Estimates from a network trained on simulations for possibly hypothetical materials

When the (201) V6CoAl surface (Pm-3) is calculated with ML-r²SCAN, the work function is 4.28 eV.
When the (100) Ca2Cu6As5 surface (I4/mmm) is calculated with ML-r²SCAN, the work function is 4.36 eV.
We ran ML-r2SCAN+rVV10 on the (112) surface of SrLa2GeSe2 (Pmma) and found that its work function is 3.02 eV.
We ran ML-r²SCAN on the (110) surface of Sr6Co2Ni3Sn6Au3 (I4mm) and found that its work function is 3.17 eV.